Estimated by a model fitted to DFT

| compound | symmetry | system | functional | migration barrier [eV] |
|---|---|---|---|---|
| 4H-SiC | P6_3mc, hexagonal | C-vacancy-assisted migration of C-site Bi, -2 charge state | estimated HSE06 | 4.09 |